Estimates, from a fitted model

compound | ML-estimated average atomic volume [Å³]
GdSi2Ru1.7Al0.3: 16.43
CdSb4I6: 37.8
GdOBr0.1I0.9: 24.3
DyBaTe2ClO6: 18.07
RbCoAsO4: 16.11
TbZnTc4PO15: 13.06
Sr2Zr6SbCl17: 26.2
FeK0.93Na0.07O8S2: 13.59
Mn2(AlO3)3: 9.38
NdSbS2: 25.3
CdAl1.8Ga0.2S4: 22.5
EuV2H3O8 (P2_1/m, #11): 11.35
GeV2H2FO8 (Pna2_1, #33): 11.41
PbCrAgS4: 21.3
As2H12C8N4O5: 10.30
Mn3Al2HgP4O17: 12.12
CaRe2O4: 11.81
FeAl7: 15.35
Co3AgAs1.5P1.5H2O12: 11.13
PN: 13.00
RbMnH4I4O2: 24.5
Nd4Ag5Ge4O16F: 14.20
CaGa2As2: 22.8
P21/c H2KCIO: 18.92
Pm-3m TeAl3: 20.8
Rb2Cd2PdBr8: 31.9
Rb3BO3: 19.54
AsGe3Pb2: 25.2
Rb4Se3S14: 28.5
YbSi: 21.4
Au2Sn: 19.47
CsSrP3O9: 16.05